Estimates, from a fitted model

For each compound: ML-estimated Debye temperature [K]; ML-estimated volume per atom [Å³]; ML-estimated highest phonon frequency [cm⁻¹]; ML-estimated formation enthalpy [eV per atom]
Hf0.04Zr0.96Cl4, 175 27.9 403 -2.04
Rb0.893Tl0.057Ni1.86Se2, 178 22.0 267 -0.61
YbNiSi, 273 16.63 333 -0.75
TiPd2B2, 429 11.37 733 -0.64
Nd2Re, 155 26.8 171 -0.02
Ba0.48LaNiO4Sr0.52, 370 13.58 652 -2.69
BiCoTm, 218 21.3 215 -0.51
SrZn2Ir2, 229 19.09 237 -0.30